Within ML-r²SCAN, quasi-harmonic to first order, Nb5Pd4P4 [I4/m] is found to have a mean linear thermal expansion coefficient at room temperature from r2SCAN of 9.0 ×10⁻⁶ K⁻¹.
Within ML-r²SCAN, Ge2H9C3NO4 [Ibam] is found to have an αV/3 at room temperature of 18.7 ×10⁻⁶ K⁻¹.
B3Co2 [P6_3/mmc, no. 194] was studied in ML-r²SCAN, where its αV/3 at room temperature equals 7.2 ×10⁻⁶ K⁻¹.
Within ML-r²SCAN, GaN3Zr6 [P2_1/m, no. 11] is found to have an αV/3 at room temperature of 7.3 ×10⁻⁶ K⁻¹.
Mo2Pd3Zn18 [Fd-3m, no. 227] was studied in ML-r²SCAN, where its αV/3 at room temperature equals 15.2 ×10⁻⁶ K⁻¹.
Within ML-r²SCAN, GeSi4 [I41/a] is found to have an αV/3 at room temperature of 3.6 ×10⁻⁶ K⁻¹.
Ni3Cu2Zn4 [P-3m1] was studied in ML-r²SCAN, quasi-harmonic to first order, where its mean linear thermal expansion coefficient at room temperature from r2SCAN equals 15.2 ×10⁻⁶ K⁻¹.
Within ML-r²SCAN, quasi-harmonic to first order, Au2CuZn [P4/mmm, no. 123] is found to have a mean linear thermal expansion coefficient at room temperature from r2SCAN of 18.6 ×10⁻⁶ K⁻¹.
La4RhNi [P21/m] was studied in ML-r²SCAN, quasi-harmonic to first order, where its mean linear thermal expansion coefficient at room temperature from r2SCAN equals 9.0 ×10⁻⁶ K⁻¹.
Within ML-r²SCAN, quasi-harmonic to first order, MgPtSn2 [Cmcm, no. 63] is found to have a mean linear thermal expansion coefficient at room temperature from r2SCAN of 15.7 ×10⁻⁶ K⁻¹.
Within ML-r²SCAN+U, Ge4MgO8 [R-3m, no. 166] is found to have an αV/3 at room temperature of 8.4 ×10⁻⁶ K⁻¹.
Ba5O10Ta2 [Ama2, no. 40] was studied in ML-r²SCAN, where its αV/3 at room temperature equals 10.4 ×10⁻⁶ K⁻¹.
Within ML-r²SCAN, quasi-harmonic to first order, Zn2In4Ga6Ni9 [P-3m1] is found to have a mean linear thermal expansion coefficient at room temperature from r2SCAN of 15.0 ×10⁻⁶ K⁻¹.
Pd3Ti2 [P-1, no. 2] was studied in ML-r²SCAN, quasi-harmonic to first order, where its mean linear thermal expansion coefficient at room temperature from r2SCAN equals 11.3 ×10⁻⁶ K⁻¹.
Within ML-r²SCAN, quasi-harmonic to first order, HfW2Zr [Fm-3m, no. 225] is found to have a mean linear thermal expansion coefficient at room temperature from r2SCAN of 6.6 ×10⁻⁶ K⁻¹.
Within ML-r²SCAN, Ca2O [P-3m1, no. 164] is found to have an αV/3 at room temperature of 15.8 ×10⁻⁶ K⁻¹.
calcium orthotellurate [P2_1/c, no. 14] was studied in ML-r²SCAN, quasi-harmonic to first order, where its mean linear thermal expansion coefficient at room temperature from r2SCAN equals 9.2 ×10⁻⁶ K⁻¹.
Within ML-r²SCAN, quasi-harmonic to first order, Ca4O19Re6 [P-3m1, no. 164] is found to have a mean linear thermal expansion coefficient at room temperature from r2SCAN of 3.9 ×10⁻⁶ K⁻¹.
Within ML-r²SCAN, quasi-harmonic to first order, GaRuSc4 [P4/mmm, no. 123] is found to have a mean linear thermal expansion coefficient at room temperature from r2SCAN of 10.6 ×10⁻⁶ K⁻¹.
CuSiSr [P-6m2, no. 187] was studied in ML-r²SCAN, where its αV/3 at room temperature equals 13.7 ×10⁻⁶ K⁻¹.
Within ML-r²SCAN, quasi-harmonic to first order, MoO10SiTiW [P2/c, no. 13] is found to have a mean linear thermal expansion coefficient at room temperature from r2SCAN of 8.6 ×10⁻⁶ K⁻¹.
Au4Rb3 [Cmcm, no. 63] was studied in ML-r²SCAN, where its αV/3 at room temperature equals 25.2 ×10⁻⁶ K⁻¹.
Within ML-r²SCAN, calcium metaniobate [Pbcn, no. 60] is found to have an αV/3 at room temperature of 7.7 ×10⁻⁶ K⁻¹.
Ni10P8PaSb2 [I4/m, no. 87] was studied in ML-r²SCAN, where its αV/3 at room temperature equals 10.5 ×10⁻⁶ K⁻¹.
Within ML-r²SCAN+U, HgMg4O19Pt7 [P2_1/m, no. 11] is found to have an αV/3 at room temperature of 5.9 ×10⁻⁶ K⁻¹.
Within ML-r²SCAN, Mg5P8 [Fddd, no. 70] is found to have an αV/3 at room temperature of 11.4 ×10⁻⁶ K⁻¹.
Li2AlBS4 [R-3m] was studied in ML-r²SCAN, where its αV/3 at room temperature equals 22.2 ×10⁻⁶ K⁻¹.
PbHf3Si4O16 [P-4m2] was studied in ML-r²SCAN, where its αV/3 at room temperature equals 3.2 ×10⁻⁶ K⁻¹.
Within ML-r²SCAN, quasi-harmonic to first order, PtGeO4 [P2/c] is found to have a mean linear thermal expansion coefficient at room temperature from r2SCAN of 4.9 ×10⁻⁶ K⁻¹.
MnRh [P4/mmm] was studied in ML-r²SCAN, where its αV/3 at room temperature equals 11.0 ×10⁻⁶ K⁻¹.
Within ML-r²SCAN, quasi-harmonic to first order, Cu13Ge3LaSi2 [I-4m2, no. 119] is found to have a mean linear thermal expansion coefficient at room temperature from r2SCAN of 16.1 ×10⁻⁶ K⁻¹.
AlIn3Fe3Pt9 [Pm-3m] was studied in ML-r²SCAN, quasi-harmonic to first order, where its mean linear thermal expansion coefficient at room temperature from r2SCAN equals 11.7 ×10⁻⁶ K⁻¹.